Machine-learning estimates, not calculations

According to ML-estimated r2SCAN+rVV10, CoSi2 (110) on a Ca4As2O (001) substrate (remark: this method failed a lab check: work of separation) has a W_sep of 1.12 J m-2.
According to ML-estimated r2SCAN+rVV10, Nb3Si2 (111) on a Ti3Al (10-10) substrate has a W_sep of 4.27 J m-2.
According to ML-estimated r2SCAN+rVV10, ZnAs (010) on a SrCN2 (01-12) substrate has a W_sep of 0.63 J m-2.
At the ML-estimated r2SCAN+rVV10 level, Fm-3m HfN(100) on Immm Nb3B4(001) shows a W_sep of 5.41 J m-2.
At the ML-estimated r2SCAN+rVV10 level, ZnF2 (101) on an InN (10-10) substrate shows a W_sep of 1.13 J m-2.
At the ML-estimated r2SCAN+rVV10 level, YPt3 (110) on a Ba4Sb2O (001) substrate (remark: this method failed a lab check: work of separation) shows a W_sep of 2 J m-2.
At the ML-estimated r2SCAN+rVV10 level, TiN (001) on top of TiO2-terminated cubic perovskite-structured BaTiO3 (001) (remark: this method failed a lab check: a work of adhesion's change between two substrates) shows a W_sep of 1.8 J m-2.
At the ML-estimated r2SCAN+rVV10 level, Ca (111) on top of CrB-structured TaB (111) (remark: this method has passed no lab check, and failed one on pairs that react) shows a W_sep of 2.41 J m-2.
According to ML-estimated r2SCAN+rVV10, NbSe2 (0001) on a ZrAl3 (001) substrate has a W_sep of 1.42 J m-2.
At the ML-estimated r2SCAN+rVV10 level, LaRh (001) on a Si (111) substrate (remark: this method failed a lab check: work of separation) shows a W_sep of 2.71 J m-2.
According to ML-estimated r2SCAN+rVV10, Pt (110) on a Nb3Sn (110) substrate has a W_sep of 6.23 J m-2.
According to ML-estimated r2SCAN+rVV10, Pt3Ge (211) on a MnIr (112) substrate has a W_sep of 3.99 J m-2.